Parameter used for GdMg3P3 — ML-estimated energy gap: 1.49 eV